Machine-learning estimates, not calculations

According to estimated HSE06, the Si-on-Ga substitution in the first coordination shell of an interstitial Cu atom in β-Ga2O3 [C2/m] has a binding energy in the neutral charge state of 0.7 eV.
At the ML-HSE06 level, tin replacing a hafnium atom beside lithium on the hafnium site in monoclinic HfO2 shows a neutral complex dissociation energy of 0.25 eV.
At the estimated HSE06 level, a vacancy of In next to interstitial Na in zinc-blende InP [F-43m] shows a binding energy of the complex formed via v_In(-3) + Na_i(+1) → v_In–Na_i(-2) of 1.56 eV.
According to ML-HSE06, Re occupying one Al site and a single Zn atom replacing Al side by side in wurtzite AlN [P63mc] has a fixed-charge binding energy for Re_Al(-1) + Zn_Al(-1) → Re_Al–Zn_Al(-2) of -0.38 eV.
According to ML-predicted HSE06, F on the Si sublattice next to the P_Si substitutional defect in zinc-blende SiGe (an ordered alloy) has a charge-conserving binding energy for F_Si(-1) + P_Si(+1) + e⁻ → F_Si–P_Si(-1) of 0.88 eV.
At the estimated HSE06 level, Ge replacing a Zn atom next to a Si_Te substitution in zinc-blende ZnTe shows a stabilization energy of the pair in Ge_Zn(+2) + Si_Te(0) → Ge_Zn–Si_Te(+2) of 0.57 eV.
According to ML-HSE06, Ga substituting for As immediately neighbouring interstitial Co in zinc-blende AlAs has a binding energy, neutral complex from neutral partners of 2.02 eV.
At the ML-estimated HSE06 level, the 1NN complex of a single Cr interstitial with the K_Sn substitutional defect in tetragonal SnO shows a pair binding energy for a Fermi level at the conduction band's bottom of 0.58 eV.
At the ML-predicted HSE06 level, a complex of one Cl atom in place of a host As atom and one N atom in an interstitial position at nearest-neighbour separation in zinc-blende GaAs [F-43m] shows a binding energy evaluated at the conduction band's bottom of 1 eV.
At the surrogate HSE06 level, one As atom in place of a host Sr atom and Cd on the Ti sublattice side by side in tetragonal SrTiO3 shows a Fermi-level-dependent binding energy at the conduction band's bottom of 0.14 eV.
According to estimated HSE06, the P-on-Si substitution next to one Be atom in an interstitial position in low quartz (SiO2) has a binding energy with pair and constituents neutral of 1.47 eV.
According to ML-estimated HSE06, a Mn_Zr substitution beside substitutional Ge on the Zr sublattice in Hf0.5Zr0.5O2 in hafnia's polar orthorhombic form, with Hf and Zr in alternate (001) planes has a binding energy (positive if they attract) (Fermi level at the conduction band's bottom) of -0.62 eV.